Please note that all values here are machine-learned estimates of the indicated method's results, not actual calculations or measurements. Some random noise has been added.

In the case of In (101) on baddeleyite-structured HfO$_2$ ($\bar{1}$11) with chromium at a dose of 4.6e14 cm^-2 between them (remark: not checked against measurements), the interfacial work of separation (both surfaces relaxed, impurity retained by the one that binds it more strongly) from estimated DFT (r2SCAN) is about 0.6 J/m2.
With estimated r²SCAN+rVV10, the film-substrate work of separation (including relaxation, with the impurity remaining on the surface where it is more stable) for Re (0001)/TaN-ended ε-TaN-structured TaN (11$\bar{2}$1) with 12.4 carbon atoms per square nanometre between film and substrate (remark: this method has passed no lab check, and failed one on pairs that react) is about 3.48 J/m2.
The estimated hybrid DFT (HSE06) value of the binding energy of the complex for neutral defects (> 0 is attractive) for the complex formed by a Bi substitutional on As and a La substitutional on B in zinc-blende AsB is about 0.4 eV.
Note that the estimated hybrid DFT (HSE06) binding energy (positive if they attract) (between neutral defects) for the sodium–oxygen complex (Na_Si–O_Si) in zinc-blende SiGe (F-43m, No. 216, an ordered alloy) is 2.42 eV.
